Estimates, from a fitted model

Columns: ML-estimated thermal conductivity κ [W/(m K)]; ML-estimated average atomic volume [Å³]; ML-estimated modulus of elasticity [GPa]; ML-estimated shear modulus [GPa]
H2Se | 4.19 17.22 11.1 4.39
Ba2CdSb2 | 0.82 36.9 47.1 18.7
Cd0.52Mn0.48Te | 1.89 32.4 33.8 12.5
Gd4Y2Se4O17 | 2.38 14.17 105 40.6
Ca0.75Ba0.25F2 | 3.54 14.91 90 36.3
Sc1.6Yb0.4C2O7 | 4.21 11.77 125 46.4
Tl2W9Te11 | 1.87 25.8 44.5 17.4
Cd2Sn | 37.8 25.5 43.3 16.3
Cd2Si | 7.4 21.9 83 33.3
TlP | 7.1 26.1 62 24.8
NaAg9Te5 | 0.216 24.0 32.6 12.1
Ga0.8C0.2N | 11.6 11.73 203 81
Nd5P3Sb2 | 4.84 27.6 108 44.1
CuInS | 1.74 19.44 71 27.8
PtBr2 | 3.78 27.1 22.6 8.7
AgCeS2 | 1.06 22.6 71 27.4